Properties predicted by machine learning for known or invented materials (not simulated directly).

ML-r2SCAN and r2SCAN+rVV10 run on AsAuBa2 (#160) finished: optical permittivity ε_opt = 10.3
ML-r2SCAN and r2SCAN+rVV10 run on AgInMg2S4 (#155) finished: optical permittivity ε_opt = 4.86
ML-DFT-r2SCAN run on BO5SiY (#144) finished: optical permittivity ε_opt = 3.21
ML-r2SCAN and HSE06 run on Mg2OF2 (Fddd) finished: optical permittivity ε_opt = 2.19
ML-DFT-r2SCAN run on Bi2O5S (#39) finished: optical permittivity ε_opt = 4.63
ML-HSE06, on the structure from r2SCAN run on Au3NdO6 (#164) finished: high-frequency dielectric constant (HSE06) = 5.07
ML-DFT-r2SCAN run on InGeTe3 (P-31m) finished: optical permittivity ε_opt = 11.6
ML-DFT-r2SCAN run on Ge5S8Se2 (#82) finished: ion-clamped dielectric constant (r²SCAN) = 4.92
ML-DFT-r2SCAN run on Ag2BaS4Sn (#121) finished: ion-clamped dielectric constant (r²SCAN) = 6.16
ML-r2SCAN and HSE06 run on Gd11Lu5O24 (#5) finished: optical permittivity ε_opt = 3.70
ML-r2SCAN and r2SCAN+rVV10 run on GeRb2STe2 (#36) finished: optical permittivity ε_opt = 4.91
ML-DFT-HSE06 run on NiO12PtSb2V3 (#148) finished: optical permittivity ε_opt = 5.83
ML-DFT-r2SCAN run on beryllium diphosphide (#15) finished: optical permittivity ε_opt = 9.2
ML-DFT-r2SCAN run on BaBiKO6W (#8) finished: optical permittivity ε_opt = 4.62
ML-DFT-r2SCAN run on Ba7Ca10Mg7O24 (P4/mnc) finished: ion-clamped dielectric constant (r²SCAN) = 3.58
ML-DFT-r2SCAN run on Sr2B2GeO7 (P21) finished: optical permittivity ε_opt = 2.95